These calculated values have been blurred a little, so none is exact

{"compound": "monoclinic Ga₂O₃", "system": "substitutional C on the O site paired with substitutional F on the O site", "method": "approximate HSE06", "remark": "C_O–F_O(+5) may not be converged; the host may rearrange around C_O–F_O(+3)", "transition level above valence band (+5/+3) [eV]": 1.66}
{"compound": "4H-SiC", "space_group": "P63mc", "system": "Cl on C's site next to vanadium (V, which isn't a vacancy) on Si's site", "method": "approximate HSE06", "binding energy (positive if they attract) (between neutral defects) [eV]": 2.07}
{"compound": "alpha-Al2O3", "space_group": "R-3c", "system": "Zn on Al's site next to Zn on Al's site", "method": "approximate HSE06", "binding energy (positive if they attract) (Zn_Al(0) + Zn_Al(+1) → Zn_Al–Zn_Al(+1)) [eV]": 0.25}
{"compound": "monoclinic HfO2", "space_group": "P21/c", "system": "Mg on Hf's site next to Zr on Hf's site", "method": "approximate HSE06", "transition level above valence band (0/-2) [eV]": 1.22}
{"compound": "ZnSe", "system": "migration of the Ca_Zn–V_Zn pair, q=-2", "method": "approximate r2SCAN", "remark": "The r2SCAN search in 128 sites also met a path whose top is at only about 1.3 eV", "migration barrier (in all three dimensions) [eV]": 1.3}
{"compound": "CuAu-I ordered InGaAs₂", "system": "substitutional Be on the Ga site paired with a Ga-site vacancy, ordered alloy", "method": "approximate HSE06", "remark": "Be_Ga–v_Ga can rearrange into a lower defect; v_Ga can rearrange into a lower defect", "binding energy (positive if they attract) (Fermi level at the conduction band's bottom) [eV]": -0.43}
{"compound": "alpha-quartz SiO₂", "system": "substitutional B on the Si site paired with H in an interstitial position", "method": "approximate HSE06", "binding energy (positive if they attract) (B_Si(0) + H_i(+1) → B_Si–H_i(+1)) [eV]": 0.59}
{"compound": "AlAs", "system": "substitutional Si on the Al site paired with an As-site vacancy", "method": "approximate HSE06", "remark": "Si_Al–v_As can rearrange into a lower defect", "binding energy (positive if they attract) (Si_Al(+1) + v_As(-1) → Si_Al–v_As(0)) [eV]": 0.54}
{"compound": "GaN", "system": "substitutional Li on the Ga site paired with substitutional Mn on the Ga site", "method": "approximate HSE06", "binding energy (positive if they attract) (Li_Ga(-2) + Mn_Ga(0) → Li_Ga–Mn_Ga(-2)) [eV]": 0.35}
{"compound": "rutile SnO₂", "system": "substitutional Al on the Sn site paired with substitutional Nb on the Sn site", "method": "approximate HSE06", "transition level above valence band (+1/0) [eV]": 0.37}
{"compound": "zinc-blende SiGe", "space_group": "F-43m", "system": "Sb on Si's site next to interstitial F, an ordered alloy", "method": "approximate HSE06", "remark": "Sb_Si–F_i(+2) can rearrange into a lower defect; at or just beyond a band edge in HSE06", "transition level above valence band (+2/0) [eV]": -0.39}
{"compound": "HfZrO₄", "space_group": "Pc", "system": "substitutional La on the Hf site paired with substitutional Y on the Hf site, ordered alloy", "method": "approximate HSE06", "transition level above valence band (0/-2) [eV]": 1.11}
{"compound": "Ge", "system": "Al on a lattice site paired with Sn on a lattice site", "method": "approximate HSE06", "binding energy (positive if they attract) (between neutral defects) [eV]": -0.05}
{"compound": "Si", "system": "Al on a lattice site paired with As on a lattice site", "method": "approximate HSE06", "binding energy (positive if they attract) (between neutral defects) [eV]": 1.94}
{"compound": "wurtzite AlN", "space_group": "P63mc", "system": "Ge on Al's site next to S on N's site", "method": "approximate HSE06", "binding energy (positive if they attract) (Ge_Al(-1) + S_N(+1) → Ge_Al–S_N(0)) [eV]": 1.47}
{"compound": "monoclinic ZrO₂", "system": "substitutional Nb on the Zr site paired with an O-site vacancy", "method": "approximate HSE06", "transition level above valence band (+3/+2) [eV]": 3.29}